Machine-learning estimates, not calculations

At the ML-predicted r2SCAN+rVV10 level, P63/mmc Pm(0001) on Pnma GeS(100) (remark: this method failed a lab check: work of separation) shows a work per unit area to separate the interface into two free surfaces of 2.1 J/m^2.
According to ML-predicted r2SCAN+rVV10, an AuCu3-type TmIn3 (111)/NaCl-type NdSb (100) junction has a work per unit area to separate the interface into two free surfaces of 1.1 J/m^2.
According to ML-predicted r2SCAN+rVV10, a cubic LaZn (110)/zircon-type TbPO4 (110) junction (remark: this method failed a lab check: work of separation) has a work per unit area to separate the interface into two free surfaces of 1.3 J/m^2.
At the ML-predicted r2SCAN+rVV10 level, a TaN (10-11) (P-6m2)/hexagonal Cd (10-10) junction shows a work per unit area to separate the interface into two free surfaces of 2.7 J/m^2.
According to ML-predicted r2SCAN+rVV10, a hexagonal NdGa2 (10-12)/β-BeO2H2 (011) junction (remark: this method failed a lab check: work of separation) has a work per unit area to separate the interface into two free surfaces of 1.2 J/m^2.
At the ML-predicted r2SCAN+rVV10 level, a L12 HfIr3 (100)/orthorhombic Co2Si (001) junction shows a work per unit area to separate the interface into two free surfaces of 4.9 J/m^2.
According to ML-predicted r2SCAN+rVV10, a cubic Ir (100)/C40 TaGe2 (10-10) junction has a work per unit area to separate the interface into two free surfaces of 4.7 J/m^2.
According to ML-predicted r2SCAN+rVV10, the Zn (0001)/corundum-type In2O3 (01−12) interface (remark: this method failed a lab check: a work of adhesion's change between two substrates) has a reversible work per unit area to separate the interface into two free surfaces of 1.2 J/m^2.
According to ML-predicted r2SCAN+rVV10, P6/mmm YGa2(10-11) on Pmc21 AlGaN2(010) [wurtzite (10-10)] (remark: this method failed a lab check: work of separation) has a work per unit area to separate the interface into two free surfaces of 1.8 J/m^2.
According to ML-predicted r2SCAN+rVV10, a cubic GaP (110)/HfO2 (010) (Pbca) junction has a work per unit area to separate the interface into two free surfaces of 1.4 J/m^2.
At the ML-predicted r2SCAN+rVV10 level, Pnnm CuSe2(101) on Pmmn Ag3Sn(001) shows a work per unit area to separate the interface into two free surfaces of 0.9 J/m^2.
According to ML-predicted r2SCAN+rVV10, Fm-3m Rh(100) on Pnma Ru2Si(001) has a work per unit area to separate the interface into two free surfaces of 4.8 J/m^2.